The following values are all machine-learning estimates of the named functional's results, rather than calculations or measurements. Some random noise has been added.

Applied to a pair made of a copper substitutional on tungsten and a sulfur vacancy (Cu_W–V_S) in 2H-S2W (P6_3/mmc), ML-predicted DFT-HSE06 gives the pair binding energy (positive means attraction) for neutral defects as 1.4 eV.
ML-predicted DFT-HSE06 puts the binding energy (neutral pair from neutral constituents, positive if bound) for the complex formed by an interstitial Na atom and an Al vacancy defect in rhombohedral perovskite LaAlO3 at 7.82 eV.
With exchange and correlation described by ML-predicted DFT-HSE06, the association energy (neutral pair from neutral constituents, energy released on pairing) for the nitrogen–zirconium complex (N_C–Zr_C) in diamond (C) is 2.8 eV.
With exchange and correlation described by ML-predicted DFT-HSE06, the binding energy (neutral pair from neutral constituents, isolated defects minus complex) for tellurium replacing oxygen neighboring vanadium replacing lanthanum in hexagonal La2O3 is 1.12 eV.
